Estimates for ideal, clean interfaces

With ML-r2SCAN+rVV10, we obtain for trigonal SrMg2Sb2(0001) on a hexagonal CdS(0001)B substrate a work of separation of 1 J m⁻². Calculations on Fm-3m ZrO2(111) on Pnma SrV2O6(100) with ML-r2SCAN+rVV10 yield a work of separation of 0.5 J m⁻². Calculations on Cu(001) on HfC(001) (rock salt structure) with ML-r2SCAN+rVV10 (remark: this method has passed no lab check, and failed one on pairs that react) yield a work of separation of 2.5 J m⁻². Calculations on tetragonal Cu2WS4(001) on a perovskite GdScO3(100) substrate with ML-r2SCAN+rVV10 yield a work of separation of 0.4 J m⁻².